Estimates for ideal, clean interfaces

At the estimated r²SCAN+rVV10 level, P-43m Cu3NbSe4(110) on Pnma CaSnO3(100) shows a work of separation (WoS) of 0.9 J/m^2. At the estimated r²SCAN+rVV10 level, P6/mmm FeSn(10-10) on Fm-3m Na2S(111) (remark: this method failed a lab check: work of separation) shows a work of separation (WoS) of 0.4 J/m^2.